Rough figures, taken from calculations and perturbed at random.

Within the approximate r²SCAN approximation, the ε(1-/0) − Ev for the vacancy–C complex (V_{Si}–C_{Si}) in β-Si3N4 (remark: the host may rearrange around C_Si–v_Si(-1); C_Si–v_Si can rearrange into a lower defect) takes the value about 0.7 eV.
Within the approximate HSE06 approximation, the ε(3-/2-) − Ev for Hf on Al's site next to Hf on Al's site in α-Al2O3 (R-3c) (remark: some electrons of Hf_Al–Hf_Al(-3) may be the host's own) takes the value 7.7 eV.
Next is the Ti–Be complex (Ti_{Si}–Be_{Si}) in 4H-SiC (P63mc, hexagonal), where approximate r²SCAN puts the ε(1-/0) − Ev at about 0.6 eV.
Estimated ε(2+/3+) − Ev for the F–C complex (F_{i}–C_{O}) in monoclinic ZrO2 (P21/c, monoclinic) (remark: C_O–F_i(+3) can rearrange into a lower defect; C_O–F_i(+2) can rearrange into a lower defect; C_O–F_i can rearrange into a lower defect) (approximate PBE0): about 2.9 eV.
[approximate r²SCAN] The ε(4+/6+) − Ev for the Y–N complex (Y_{Ti}–N_{O}) in anatase TiO2 (I41/amd, tetragonal) (remark: N_O–Y_Ti(+6) may not be converged; N_O–Y_Ti(+4) has rearranged away from the named sites; N_O–Y_Ti(+4) may not be converged; the host may rearrange around N_O–Y_Ti(+4); the host may rearrange around N_O–Y_Ti(+6)) is about 0.25 eV.
Property: ε(1-/2+) − Ev; system: the Ti–N complex (Ti_{Zr}–N_{O}) in monoclinic ZrO2 (P21/c, monoclinic); approximate HSE06 value: about 1.3 eV.
